formula & space group & system & functional & diffusion barrier [eV] \\
\hline
TaMoN & P4/nmm & N vacancy migration, path: the easiest & ML-r²SCAN on a learned potential's paths & 3.13 \\
Ca$_2$Sn$_7$O$_{16}$ & P$\bar{4}$b2 & Ca vacancy migration, ion charge: 2, path: the easiest & ML-r²SCAN on a learned potential's paths & 1.65 \\
LiVGe₂O₆ & C2/c, no. 15 & Li interstitial migration, ion charge: 1, path: the easiest & ML-r²SCAN+U on a learned potential's paths & 0.53 \\
Sr2GaTaO6 & Fm-3m & Ga migration by the vacancy mechanism, charge: 2, path: the easiest & ML-HSE06 on a learned potential's paths & 2.93 \\
Ba2SnAs4 & I-42d & Ba migration by the vacancy mechanism, charge: 1, path: the easiest & ML-r²SCAN on a learned potential's paths & 0.96 \\
Cu2MgSeS4 & Pmn21 & Cu migration by the interstitial mechanism, charge: 1, path: the easiest & ML-HSE06 on a learned potential's paths & 0.23 \\
Cu$_2$InGaTe$_4$ & I$\bar{4}$2m & Cu vacancy migration, ion charge: 1, path: the easiest & ML-r²SCAN+rVV10 on a learned potential's paths & 1.02 \\
Bi2WO6 & Aea2 & O migration by the vacancy mechanism, charge: -2, path: the easiest & ML-r²SCAN on a learned potential's paths & 0.45 \\